Ag$_2$Rh$_2$F$_{10}$·H$_2$O (Cmce) was studied in ML-r²SCAN+U, where its electron band mass equals 8.8 m₀.

BaZnBe2O4 (P-62c) was studied in ML-r2SCAN meta-GGA, where its electron band mass equals 0.47 m₀.

Within ML-r2SCAN meta-GGA, NaGa2AgTeSO2 (P-1) is found to have an electron band mass of 0.273 m₀.

O$_{13}$SiTa$_4$Zn (P2$_1$/c) was studied in ML-r2SCAN meta-GGA, where its electron band mass equals 1.90 m₀.

Within ML-r²SCAN+rVV10, C$_{16}$H$_{24}$CoN$_2$O$_{14}$S$_2$ (P$\bar{1}$) is found to have an electron band mass of 7.1 m₀.

AlMgScSe$_4$ (Pnma) was studied in ML-r2SCAN meta-GGA, where its electron band mass equals 1.02 m₀.

NaO$_4$Tc (I4$_1$/a) was studied in ML-r2SCAN meta-GGA, where its electron band mass equals 2.50 m₀.

Within ML-HSE06 with spin-orbit coupling where it matters, HfMgMnS$_4$ (Imma) is found to have an electron band mass of 0.46 m₀.

Within ML-r2SCAN meta-GGA, O$_8$Rb$_3$Ta (I$\bar{4}$2m) is found to have an electron band mass of 1.73 m₀.

CuLaSb$_2$Se$_2$Y$_2$ (P$\bar{1}$) was studied in ML-r²SCAN+rVV10, where its electron band mass equals 0.34 m₀.

CsSnAs (P63mc) was studied in ML-r²SCAN+rVV10, where its electron band mass equals 0.193 m₀.

Within ML-r2SCAN meta-GGA, Na5LiO2(CO3) (Pmm2) is found to have an electron band mass of 0.56 m₀.

Within ML-r²SCAN+rVV10, CsDySeS (P63mc) is found to have an electron band mass of 0.49 m₀.

Se$_4$Te$_2$W$_3$ (Cm) was studied in ML-r²SCAN+rVV10, where its electron band mass equals 0.64 m₀.

CsIn$_2$NaS$_4$ (I$\bar{4}$) was studied in ML-r²SCAN+rVV10, where its electron band mass equals 0.31 m₀.

B$_2$FeO$_6$Ti (R$\bar{3}$) was studied in ML-r²SCAN+U, where its electron band mass equals 7.7 m₀.

Within ML-r2SCAN meta-GGA, CsH$_3$Li$_2$S$_3$ (P2$_1$/m) is found to have an electron band mass of 0.60 m₀.

Within ML-r2SCAN meta-GGA, Al$_2$Fr$_3$H$_9$ (P6$_3$/mmc) is found to have an electron band mass of 0.52 m₀.

Within ML-r²SCAN+U+rVV10, TlRbHgBr4 (P21/m) is found to have an electron band mass of 0.81 m₀.

Cr$_2$FeN$_6$O$_{24}$Ti$_3$ (P2$_1$/c) was studied in ML-r²SCAN+U, where its electron band mass equals 12.1 m₀.

Within ML-r²SCAN+rVV10, H$_2$SSeTeTh$_2$ (P$\bar{1}$) is found to have an electron band mass of 1.00 m₀.

AgC3O4N (Pbca) was studied in ML-r2SCAN meta-GGA, where its electron band mass equals 4.3 m₀.

Within ML-r²SCAN+U+rVV10, BaCl$_5$Mn (R$\bar{3}$m) is found to have an electron band mass of 2.76 m₀.

monoclinic GdNbO$_4$ was studied in ML-r2SCAN meta-GGA, where its electron band mass equals 2.15 m₀.

Within ML-r²SCAN+U, Mn3Cr3Sb2O16 (Cm) is found to have an electron band mass of 6.6 m₀.

Within ML-r²SCAN+rVV10, LiS$_2$SnTl (I4$_1$/a) is found to have an electron band mass of 0.36 m₀.

Ba$_2$CeO$_6$U (Fm$\bar{3}$m) was studied in ML-r²SCAN+U, where its electron band mass equals 2.74 m₀.

Ge$_2$Se$_2$SnTe (P$\bar{4}$2m) was studied in ML-r²SCAN+rVV10, where its electron band mass equals 0.264 m₀.

Cd$_3$F$_8$·2H$_2$O (P$\bar{1}$) was studied in ML-r²SCAN+U, where its electron band mass equals 0.53 m₀.

Within ML-r2SCAN meta-GGA, Er(CO3)Cl (Pnma) is found to have an electron band mass of 2.65 m₀.

Fr2NpO4 (I4/mmm) was studied in ML-r2SCAN meta-GGA, where its electron band mass equals 2.41 m₀.

Within ML-r²SCAN+rVV10, AlPaSe4 (P-42c) is found to have an electron band mass of 11.9 m₀.